Surrogate-model predictions for real and hypothetical materials (not calculations):

At the ML-r2SCAN+rVV10 with HSE06 band edges level, I23 Bi12SiO20(100) on F-43m GaN(100) shows a valence band offset of Bi$_{12}$SiO$_{20}$ with respect to GaN of -0.46 eV.
At the ML-r2SCAN+rVV10 with HSE06 band edges level, Pm$\bar{3}$m TlBr(110) on a R$\bar{3}$c AlF$_{3}$(10$\bar{1}$4) substrate, fit 3 shows a valence band offset of TlBr with respect to AlF$_{3}$ of 5.91 eV.
At the ML-r2SCAN+rVV10 with HSE06 band edges level, monoclinic PrCuS2(110)/chalcopyrite CuAlTe2(103) (remark: 4f levels left out) shows a valence band offset of PrCuS$_{2}$ with respect to CuAlTe$_{2}$ of -0.58 eV.
According to ML-r2SCAN+rVV10 with HSE06 band edges, Fm$\bar{3}$m CsH(110) on a R$\bar{3}$c LaAlO$_{3}$(10$\bar{1}$4) substrate has a valence band offset of CsH with respect to LaAlO$_{3}$ of 1.50 eV.
According to ML-r2SCAN+rVV10 with HSE06 band edges, Fm$\bar{3}$m NaBr(100) on a Fd$\bar{3}$m Si(100) substrate, fit 2 has a valence band offset of NaBr with respect to Si of -3.00 eV.
At the ML-r2SCAN+rVV10 with HSE06 band edges level, P6$_{3}$/mmc MoSe$_{2}$(0001) on a Cmce BaSiN$_{2}$(010) substrate shows a valence band offset of MoSe$_{2}$ with respect to BaSiN$_{2}$ of -0.62 eV.
At the ML-r2SCAN+rVV10 with HSE06 band edges level, Pmc2$_{1}$ AlGaN$_{2}$(100) [wurtzite (11-20)] on a P6$_{3}$/mmc MoTe$_{2}$(0001) substrate shows a valence band offset of AlGaN$_{2}$ with respect to MoTe$_{2}$ of -1.31 eV.
According to ML-r2SCAN+rVV10 with HSE06 band edges, F$\bar{4}$3m ZnS(110) on a P2/c InTaO$_{4}$(010) substrate has a valence band offset of ZnS with respect to InTaO$_{4}$ of 1.85 eV.
At the ML-r2SCAN+rVV10 with HSE06 band edges level, I$\bar{4}$ ZnIn$_{2}$Te$_{4}$(100) on a Pm$\bar{3}$m KMgF$_{3}$(100) substrate shows a valence band offset of ZnIn$_{2}$Te$_{4}$ with respect to KMgF$_{3}$ of 3.16 eV.
According to ML-r2SCAN+rVV10 with HSE06 band edges, R-3c Cr2O3(0001) on Fm-3m Rb2PbCl6(111) has a valence band offset of Cr$_{2}$O$_{3}$ with respect to Rb$_{2}$PbCl$_{6}$ of 0.60 eV.
According to ML-r2SCAN+rVV10 with HSE06 band edges, I41/amd TiO2(112) on P4/nmm AgLaOS(001) has a valence band offset of TiO$_{2}$ with respect to AgLaOS of -3.16 eV.
At the ML-r2SCAN+rVV10 with HSE06 band edges level, Cmc2$_{1}$ Si$_{2}$N$_{2}$O(010) on a Fm$\bar{3}$m Na$_{2}$Te(111) substrate shows a valence band offset of Si$_{2}$N$_{2}$O with respect to Na$_{2}$Te of -1.52 eV.
According to ML-r2SCAN+rVV10 with HSE06 band edges, P21/c La2SiO5(100) on I4/mmm Ca4Sb2O(001) has a valence band offset of La$_{2}$SiO$_{5}$ with respect to Ca$_{4}$Sb$_{2}$O of -4.01 eV.
At the ML-r2SCAN+rVV10 with HSE06 band edges level, Ia-3d Y3Al5O12(110) on P63/mmc MoSe2(0001) shows a valence band offset of Y$_{3}$Al$_{5}$O$_{12}$ with respect to MoSe$_{2}$ of -1.54 eV.
At the ML-r2SCAN+rVV10 with HSE06 band edges level, P4$_{2}$/nmc ZrO$_{2}$(001) on a P$\bar{4}$3m Cu$_{3}$TaS$_{4}$(110) substrate shows a valence band offset of ZrO$_{2}$ with respect to Cu$_{3}$TaS$_{4}$ of -3.24 eV.
According to ML-r2SCAN+rVV10 with HSE06 band edges, F$\bar{4}$3m GaAs(110) on a Cmcm CaPtO$_{3}$(010) substrate has a valence band offset of GaAs with respect to CaPtO$_{3}$ of 0.89 eV.
According to ML-r2SCAN+rVV10 with HSE06 band edges, Pbam Ca$_{2}$SnO$_{4}$(101) on a P4mm BaTiO$_{3}$(110) substrate has a valence band offset of Ca$_{2}$SnO$_{4}$ with respect to BaTiO$_{3}$ of -0.19 eV.
According to ML-r2SCAN+rVV10 with HSE06 band edges, Fm$\bar{3}$m MgS(100) on an I4$_{1}$/amd TiO$_{2}$(112) substrate has a valence band offset of MgS with respect to TiO$_{2}$ of 2.09 eV.
According to ML-r2SCAN+rVV10 with HSE06 band edges, Fddd Sc$_{2}$Se$_{3}$(001) on a P$\bar{3}$m1 Cs$_{2}$PtC$_{2}$(10$\bar{1}$0) substrate, fit 2 has a valence band offset of Sc$_{2}$Se$_{3}$ with respect to Cs$_{2}$PtC$_{2}$ of -1.09 eV.
At the ML-r2SCAN+rVV10 with HSE06 band edges level, P$\bar{4}$m2 AlInP$_{2}$(001) [zincblende (100)] on a Pnma MgB$_{4}$(101) substrate shows a valence band offset of AlInP$_{2}$ with respect to MgB$_{4}$ of -1.42 eV.
At the ML-r2SCAN+rVV10 with HSE06 band edges level, I-42d AgInTe2(001) on F-43m HoNiSb(110) (remark: 4f levels left out) shows a valence band offset of AgInTe$_{2}$ with respect to HoNiSb of -0.30 eV.
At the ML-r2SCAN+rVV10 with HSE06 band edges level, Pm$\bar{3}$m Ca$_{3}$SnO(100) on a P6$_{3}$/mmc GaS(0001) substrate shows a valence band offset of Ca$_{3}$SnO with respect to GaS of 2.60 eV.
According to ML-r2SCAN+rVV10 with HSE06 band edges, R$\bar{3}$c CaCO$_{3}$(10$\bar{1}$4) on a R$\bar{3}$m YOF(0001) substrate has a valence band offset of CaCO$_{3}$ with respect to YOF of 0.11 eV.
According to ML-r2SCAN+rVV10 with HSE06 band edges, P6$_{3}$mc GaN(0001)A on a C2/c SrAl$_{4}$O$_{7}$(100) substrate has a valence band offset of GaN with respect to SrAl$_{4}$O$_{7}$ of 0.69 eV.
At the ML-r2SCAN+rVV10 with HSE06 band edges level, Fm-3m Rb2S(110) on P63/mmc BN(0001) shows a valence band offset of Rb$_{2}$S with respect to BN of 2.34 eV.
According to ML-r2SCAN+rVV10 with HSE06 band edges, Fd-3m Si(110) on Pm-3m Sr3BiN(110) has a valence band offset of Si with respect to Sr$_{3}$BiN of -0.43 eV.
At the ML-r2SCAN+rVV10 with HSE06 band edges level, Fm$\bar{3}$m Li$_{2}$Se(110) on a Pnnm RuP$_{2}$(101) substrate shows a valence band offset of Li$_{2}$Se with respect to RuP$_{2}$ of -1.45 eV.
At the ML-r2SCAN+rVV10 with HSE06 band edges level, Cmcm InPO$_{4}$(011) on an I$\bar{4}$2d CuInSe$_{2}$(110) substrate shows a valence band offset of InPO$_{4}$ with respect to CuInSe$_{2}$ of -2.77 eV.
At the ML-r2SCAN+rVV10 with HSE06 band edges level, F$\bar{4}$3m SiC(110) on a Fm$\bar{3}$m BaO(100) substrate shows a valence band offset of SiC with respect to BaO of 0.23 eV.
At the ML-r2SCAN+rVV10 with HSE06 band edges level, P63mc CdSe(10-10) on P-6m2 GaSe(0001) shows a valence band offset of CdSe with respect to GaSe of -0.52 eV.
At the ML-r2SCAN+rVV10 with HSE06 band edges level, P6$_{3}$mc ZnS(10$\bar{1}$0) [4H polytype] on a Fm$\bar{3}$m PbSe(100) substrate shows a valence band offset of ZnS with respect to PbSe of -1.47 eV.
At the ML-r2SCAN+rVV10 with HSE06 band edges level, Pnma CaZrO$_{3}$(010) on a P6/mmm Li$_{3}$N(10$\bar{1}$0) substrate shows a valence band offset of CaZrO$_{3}$ with respect to Li$_{3}$N of -2.20 eV.